| Formula | Functional | Remark | Hole barrier from the first layer into the second [eV] |
|---|---|---|---|
| β-AlIn<sub>0.25</sub>Ga<sub>0.75</sub>O<sub>3</sub>/β-Al<sub>1.5</sub>In<sub>0.25</sub>Ga<sub>0.25</sub>O<sub>3</sub> heterojunction, (001) orientation, at the in-plane lattice constant of β-Al<sub>1.25</sub>Ga<sub>0.75</sub>O<sub>3</sub> | an ML model of a dielectric-dependent hybrid with spin–orbit coupling | this method failed a lab check | 0.2 |
| β-Al<sub>0.75</sub>In<sub>0.5</sub>Ga<sub>0.75</sub>O<sub>3</sub>/β-Al<sub>0.25</sub>In<sub>0.25</sub>Ga<sub>1.5</sub>O<sub>3</sub> heterojunction, (−201) orientation, at the in-plane lattice constant of β-Ga<sub>2</sub>O<sub>3</sub> | an ML model of a dielectric-dependent hybrid with spin–orbit coupling | this method failed a lab check | 0.2 |